Estimates, from a fitted model

# ML-estimated mean atomic volume [Å³]; ML-estimated room-temperature thermal conductivity [W/(cm K)]
MnNi₀.₂₈₃Nb₀.₅₃₃Ta₀.₀₃₄Ti₀.₁₅O₃ (P4mm, no. 99) = 11.20 0.0223
Nb4InH3Ru3O16 = 10.81 0.0224
KAuSe₃ = 28.1 0.0072
YbBNi₃ = 11.91 0.182
CaAgAlF6 = 13.00 0.0153
CdP₂N₁₂Se₁₈O₆F₁₂ = 19.87 0.0106
LiSc₂Ge₃ = 18.09 0.148
BaSr₂Si₂Ag₂Se₈ = 26.2 0.00451
CsAsSi2O7 = 14.78 0.0215
BaSrMgMoO₆ = 12.80 0.0280
BaZrMoO₅F₂ = 14.68 0.0161
GdGa₃(AuO₃)₄ = 12.61 0.0356
Rb23Sn0.02Ge8.98Au12 = 35.3 0.0061
Nd₆Ni(SnS₇)₂ = 22.4 0.0096
K₃As₅O₉ = 18.24 0.0204
NdO14V5 = 13.64 0.0193
Sb₂Se₂.₁₈S₀.₈₂ = 26.3 0.0086
InB₂ClO₄ = 13.12 0.0435
Na₃AlZnO₈ = 12.30 0.0188
SmFe₂Si₂ = 15.71 0.128
ErBiO₃ = 14.99 0.0151
GdPdSe = 21.1 0.061
Br₀.₀₆Ca₇Cl₀.₉₄F₂H₃ = 19.81 0.071
Cs₂MgSn₃S₈ = 29.1 0.0077